Calculated results with some random noise added

polar orthorhombic HfO2, Sc_Hf substitution paired with an extra, interstitial H atom
functional: approximate HSE06
energy gain upon Sc_Hf(-1) + H_i(+1) → Sc_Hf–H_i(0): 0.14 eV